Predictions of a model fitted to DFT for real and hypothetical materials (not first-principles results):

According to ML-r2SCAN with HSE06's shift, amorphous Si–Al–Ti–B–O (15.9 at.% Si, 7.8 at.% Al, 7.4 at.% Ti, 4.2 at.% B and 64.7 at.% O) (remark: a learned potential made the glass; this method failed a lab check) has a refractive index at 633 nm of 1.65.

At the ML-r2SCAN with HSE06's shift level, amorphous Si–Ti–Al–O (20.3 at.% Si, 10.8 at.% Ti, 2.7 at.% Al and 66.2 at.% O) (remark: a learned potential made the glass; this method failed a lab check) shows a refractive index at 633 nm of 1.70.

According to ML-r2SCAN with HSE06's shift, amorphous Ge–Sr–O (31 at.% Ge, 3.4 at.% Sr and 65.5 at.% O) (remark: a learned potential made the glass; this method failed a lab check) has a refractive index at 633 nm of 1.69.

At the ML-r2SCAN with HSE06's shift level, amorphous In67B33 oxide (remark: a learned potential made the glass; this method failed a lab check) shows a refractive index at 633 nm of 1.94.

At the ML-r2SCAN with HSE06's shift level, amorphous Hf–Al–La–O (27.9 at.% Hf, 4.1 at.% Al, 2.4 at.% La and 65.6 at.% O) (remark: a learned potential made the glass; this method failed a lab check) shows a refractive index at 633 nm of 2.05.

According to ML-r2SCAN with HSE06's shift, amorphous Si–Zr–Al–O (23.5 at.% Si, 6.5 at.% Zr, 4.1 at.% Al and 66 at.% O) (remark: a learned potential made the glass; this method failed a lab check) has a refractive index at 633 nm of 1.60.

According to ML-r2SCAN with HSE06's shift, amorphous Al–Ba–O–N (32.3 at.% Al, 16.6 at.% Ba, 23 at.% O and 28.1 at.% N) (remark: a learned potential made the glass; this method failed a lab check) has a refractive index at 633 nm of 2.02.

According to ML-r2SCAN with HSE06's shift, amorphous Ta–Hf–Nb–O (19.4 at.% Ta, 5.6 at.% Hf, 4.4 at.% Nb and 70.6 at.% O) (remark: a learned potential made the glass; this method failed a lab check) has a refractive index at 633 nm of 2.11.

At the ML-r2SCAN with HSE06's shift level, amorphous In–Si–Sn–O (23.9 at.% In, 7.1 at.% Si, 6.3 at.% Sn and 62.7 at.% O) (remark: a learned potential made the glass; this method failed a lab check) shows a refractive index at 633 nm of 1.98.

According to ML-r2SCAN with HSE06's shift, amorphous Ta–Zr–Ti–O (23.8 at.% Ta, 4.4 at.% Zr, 1.2 at.% Ti and 70.6 at.% O) (remark: a learned potential made the glass; this method failed a lab check) has a refractive index at 633 nm of 2.13.

At the ML-r2SCAN with HSE06's shift level, amorphous Si57Na25Zr18 oxide (remark: a learned potential made the glass; this method failed a lab check) shows a refractive index at 633 nm of 1.60.

At the ML-r2SCAN with HSE06's shift level, amorphous Ge–W–Zn–Sn–O (10.6 at.% Ge, 8.6 at.% W, 7.6 at.% Zn, 6.3 at.% Sn and 67 at.% O) (remark: a learned potential made the glass; this method failed a lab check) shows a refractive index at 633 nm of 1.88.

At the ML-r2SCAN with HSE06's shift level, amorphous Cr56Mg44 oxynitride with 95% N (remark: a learned potential made the glass; this method failed a lab check) shows a refractive index at 633 nm of 2.20.

According to ML-r2SCAN with HSE06's shift, amorphous Si80La11Sc9 oxide (remark: a learned potential made the glass; this method failed a lab check) has a refractive index at 633 nm of 1.58.

At the ML-r2SCAN with HSE06's shift level, amorphous Si–Li–B–O (26 at.% Si, 10.1 at.% Li, 2.7 at.% B and 61.2 at.% O) (remark: a learned potential made the glass; this method failed a lab check) shows a refractive index at 633 nm of 1.50.

At the ML-r2SCAN with HSE06's shift level, amorphous In–Sn–Te–Ge–O (23 at.% In, 8.6 at.% Sn, 3.3 at.% Te, 2.2 at.% Ge and 62.8 at.% O) (remark: a learned potential made the glass; this method failed a lab check) shows a refractive index at 633 nm of 2.10.

According to ML-r2SCAN with HSE06's shift, amorphous Si–Sr–Mg–O (28.1 at.% Si, 5 at.% Sr, 2.9 at.% Mg and 64 at.% O) (remark: a learned potential made the glass; this method failed a lab check) has a refractive index at 633 nm of 1.53.

At the ML-r2SCAN with HSE06's shift level, amorphous Nb77Mg23 oxide (remark: a learned potential made the glass; this method failed a lab check) shows a refractive index at 633 nm of 2.09.

According to ML-r2SCAN with HSE06's shift, amorphous Ti$_{24.7}$Hf$_{5}$Si$_{3.7}$O$_{66.7}$ (remark: a learned potential made the glass; this method failed a lab check) has a refractive index at 633 nm of 2.26.

At the ML-r2SCAN with HSE06's shift level, amorphous NiH (atomic ratio Ni:H = 49:51, mass density 1.836 g cm⁻³) (remark: a learned potential made the glass; this method failed a lab check) shows a refractive index at 633 nm of 2.29.

At the ML-r2SCAN with HSE06's shift level, amorphous Al–Zr–Ba–Si–O (21.3 at.% Al, 7.5 at.% Zr, 7.5 at.% Ba, 3.1 at.% Si and 60.6 at.% O) (remark: a learned potential made the glass; this method failed a lab check) shows a refractive index at 633 nm of 1.76.

According to ML-r2SCAN with HSE06's shift, amorphous In$_{32}$La$_{8}$O$_{60}$ (remark: a learned potential made the glass; this method failed a lab check) has a refractive index at 633 nm of 2.12.

At the ML-r2SCAN with HSE06's shift level, amorphous In41Ni37Si22 oxide (remark: a learned potential made the glass; this method failed a lab check) shows a refractive index at 633 nm of 1.92.

At the ML-r2SCAN with HSE06's shift level, amorphous Bi$_{37.2}$La$_{2.8}$O$_{60}$ (remark: a learned potential made the glass; this method failed a lab check) shows a refractive index at 633 nm of 2.34.